Estimates, from a fitted model

For each compound: ML-estimated thermal conductivity [W/(m K)]; ML-estimated Debye temperature Θ_D [K]; ML-estimated hardness [GPa]; ML-estimated volume per atom V₀ [Å³ per atom]
CS3Zn | 1.66, 270, 2.17, 19.49
Ba3Zr2Se7 (barium zirconium selenide) | 0.69, 220, 2.17, 29.5
BGeTe3 | 1.63, 190, 2.05, 26.8
Ag3Ce3SiTe8 | 0.64, 170, 2.00, 29.8
Ce2Te4Br2O11 | 1.67, 260, 3.41, 17.62
tetragonal EuISe [P4/nmm] | 1.34, 160, 1.41, 32.1
Bi2S4Zn [I-4] | 0.89, 200, 1.40, 24.3
monoclinic Al2O7Si2 [C2/m] | 10.3, 830, 12.9, 10.21
KCdTe2 (potassium cadmium telluride) | 1.18, 150, 0.68, 34.3
PTe2Tm2 | 1.30, 200, 3.22, 27.6
Cd3Te3W2SeS3 | 1.04, 170, 2.04, 25.2
Ca2Eu2O11Si3 | 4.96, 480, 9.7, 12.44
VGe2 (vanadium digermanide) | 10.2, 490, 7.1, 14.89
Ca0.4Sr0.6Co1.9As2 (calcium strontium cobalt arsenide) | 12.2, 270, 5.2, 17.74
MnS3Sb | 1.47, 240, 1.41, 21.7
Dy3NbSe7 (dysprosium niobium selenide) | 0.74, 240, 3.25, 23.1
LiNdTe2 (lithium neodymium telluride) | 1.37, 200, 1.57, 29.8
CuZrO3 | 4.22, 450, 8.0, 11.85
Be0.2Zn0.8O | 13.7, 490, 6.4, 10.84
Yb1.6Gd0.4Ge2O7 | 3.39, 430, 9.8, 12.83
ZnSn2S5 (zinc tin sulfide) | 1.68, 250, 2.36, 22.4
HfRhSb | 9.6, 300, 7.7, 20.0
CdSnSb2 (cadmium tin antimonide) | 3.41, 200, 2.15, 33.9
ZnSnP1.82As0.18 | 4.53, 350, 6.2, 22.8